This document contains no calculations or measurements, only machine-learned estimates of what each named method would give. Some random noise has been added.

Estimated r2SCAN+rVV10 puts the work of adhesion (energy per area to part the interface into relaxed surfaces, leaving the impurity where the energy is lower) for the Ag(001)/SiO2(0001) (quartz structure) interface with 9.7 Mn atoms per square nanometre (remark: this method failed a lab check: a work of adhesion's change between two substrates) at 0.41 J/m².
As for monoclinic tungsten trioxide-type WO3(001) covered first with 7.4 atoms/nm² of O and then with Fe(110) (remark: this method failed a lab check: a work of adhesion's change between two substrates), the relaxed separation work (lower of the values for leaving the impurity on the film or on the substrate) with estimated r2SCAN+rVV10 comes out at 0.95 J/m2.
With exchange and correlation described by estimated r2SCAN, the relaxed separation work for Ag(001) on HfO2(210) (polar orthorhombic hafnia structure) with 7.0e14 Al atoms per square centimetre trapped beneath the film (remark: not checked against measurements) is 1.7 J/m2.
With estimated r2SCAN+rVV10, the relaxed separation energy per unit area for an overlayer of Pd(001) on bixbyite-type Y2O3(110) with Mn at 0.90 monolayer coverage at the buried interface (remark: this method failed a lab check: a work of adhesion's change between two substrates) is about 2.35 J/m2.
Our estimated r2SCAN+rVV10 estimate of the separation energy per unit area (after relaxation, impurity kept on the side that minimizes the energy) for Ni(001)/tetragonal zirconia-type ZrO2(101) with an amount of H equivalent to 0.53 ML between film and substrate (remark: this method failed a lab check: a work of adhesion's change between two substrates) is about 0.97 J/m².
System: an overlayer of RuAl(110) on orthorhombic perovskite-type SrHfO3(001) with an amount of Ti equivalent to 3/4 ML at the buried interface (remark: this method failed a lab check: a work of adhesion's change between two substrates); functional: estimated r2SCAN+rVV10; relaxed separation work: 2.2 J/m².
Within the estimated r2SCAN approximation, the work of separation (relaxed, with the impurity staying on whichever surface gives the lower energy) for the In(101)/Ta-ended TaN(0001) (tungsten carbide structure) boundary decorated with an amount of S equivalent to 0.43 ML (remark: not checked against measurements) takes the value about 1.7 J/m².
This section concerns pseudobrookite-type Ta3N5(110) coated with Pt(111), with N at an areal density of 9.8 nm^-2 at the boundary (remark: not checked against measurements), whose work of separation in estimated r2SCAN is 0.4 J/m².
As for the Nb(110)/rock salt-type TiN(110) boundary decorated with 7.9e14 H atoms per square centimetre (remark: this method has passed no lab check, and failed one on pairs that react), the relaxed separation work (lower of the values for leaving the impurity on the film or on the substrate) with estimated r2SCAN+rVV10 comes out at about 3.17 J/m2.
The relaxed interfacial work of separation obtained with estimated r2SCAN+rVV10 for the interface between Au(111) and ζ-Fe2N-type W2C(111) containing 12.2 Cl atoms per square nanometre (remark: this method has passed no lab check, and failed one on pairs that react) is about 0.54 J/m².
The value we adopt for the estimated r2SCAN impurity-modified work of separation of the Co(0001)/In2O3(11-20) (corundum structure) junction incorporating 9.4e14 C atoms per square centimetre (remark: not checked against measurements) is about 1.87 J/m².
The estimated r2SCAN data give the relaxed adhesion energy (work per area to split the interface, minimized over which surface keeps the impurity) for O-ended delafossite-type PdCoO2(0001) coated with Rh(111), with S impurities at 8.3e14 cm⁻² at the boundary (remark: not checked against measurements) as 0.3 J/m2.
We consider Ga(010) in contact with bixbyite-type Y2O3(110) across an interface containing 7.6 atoms/nm² of C (remark: not checked against measurements), for which the estimated r2SCAN work of adhesion (energy per area to part the interface into relaxed surfaces, leaving the impurity where the energy is lower) is 0.8 J/m2.
The estimated r2SCAN data give the relaxed film-substrate work of separation for RuAl(110) on W-ended tungsten carbide-type WC(0001) with N at 0.25 monolayer coverage between them (remark: not checked against measurements) as 3.61 J/m².
For W(110) bonded to FeSi-type RhSi(001) with C at a coverage of 1/3 ML in between (remark: this method has passed no lab check, and failed one on pairs that react), estimated r2SCAN+rVV10 gives the relaxed separation energy per unit area as about 3.2 J/m2.
Our estimated r2SCAN estimate of the separation energy per unit area (after relaxation, impurity kept on the side that minimizes the energy) for Mo(110) on A-type sesquioxide-type La2O3(0001) with 11.2 H atoms per square nanometre where the two meet (remark: not checked against measurements) is about 0.65 J/m2.
